Predictions of a model fitted to DFT for materials that may not exist.

When Cr3NNiPt (space group P2_13) is calculated with ML-r2SCAN, the CIELAB lightness L* is 80.

We ran ML-r2SCAN on rhombohedral Sc$_{4}$MgRhGa$_{2}$ (space group R$\bar{3}$m, rhombohedral) and found that its CIELAB lightness L* is 76.

When cubic LaIn$_{7}$Cu$_{7}$Pt$_{6}$ (space group Fm$\bar{3}$m, cubic) is calculated with ML-r2SCAN, the CIELAB lightness L* is 81.

When rhombohedral Ca$_{3}$La$_{6}$Al$_{14}$O (space group R3m, rhombohedral) is calculated with ML-r2SCAN, the CIELAB lightness L* is 81.

When rhombohedral W$_{2}$Mo$_{5}$ (space group R$\bar{3}$m, rhombohedral) is calculated with ML-r2SCAN, the CIELAB lightness L* is 81.

We ran ML-r2SCAN on monoclinic Ti$_{2}$Hf$_{3}$Cr$_{2}$ (space group C2/m, monoclinic) and found that its CIELAB lightness L* is 78.

We ran ML-r2SCAN on orthorhombic NiAg$_{3}$ (space group Cmcm, orthorhombic) and found that its CIELAB lightness L* is 84.

When monoclinic Pa$_{4}$PSeS$_{2}$ (space group P2/m, monoclinic) is calculated with ML-r2SCAN, the CIELAB lightness L* is 73.